Machine-learning estimates, not calculations

ML-predicted r²SCAN+rVV10 run on hexagonal Co(0001) on a rhombohedral TlBiTe2(0001) substrate (remark: this method failed a lab check: work of separation) finished: work of separation = 0.65 J/m^2
ML-predicted r²SCAN+rVV10 run on rhombohedral PtTe(0001) on a D0a TaNi3(100) substrate finished: work of separation = 2.09 J/m^2
ML-predicted r²SCAN+rVV10 run on Ta(110) on an IrO2(100) substrate (remark: this method has passed no lab check, and failed one on pairs that react) finished: work of separation = 5.5 J/m^2
ML-predicted r²SCAN+rVV10 run on Rh(001) on a TiC(110) substrate (remark: this method has passed no lab check, and failed one on pairs that react) finished: work of separation = 5.37 J/m^2